# Predictions of a model fitted to DFT for real and hypothetical materials (not first-principles results)

Q: What does ML-r²SCAN give for Ta$_{35}$WP$_{18}$ (Cm)?
A: The ΔE$_{f}$ is -0.7 eV/atom.

Q: What does ML-r²SCAN+rVV10 give for CuVMoTeO$_{8}$ (P$\bar{1}$)?
A: The ΔE$_{f}$ is -1.8 eV/atom.

Task: estimate the ML-r²SCAN+rVV10 result for PaBi$_{2}$Te$_{5}$ (R3m).
Answer: ΔE$_{f}$ -0.5 eV/atom

Task: estimate the ML-r²SCAN result for Mg$_{2}$NiB$_{2}$ (P4/mbm).
Answer: ΔE$_{f}$ -0.1 eV/atom